Machine-learning estimates, not calculations

We ran surrogate HSE06 on a single S vacancy paired with Al occupying one Mo site at nearest-neighbour distance in bulk 2H-MoS2 (remark: shallow levels aren't counted) and found that its ε(0/-1) − E_V is 0.08 eV.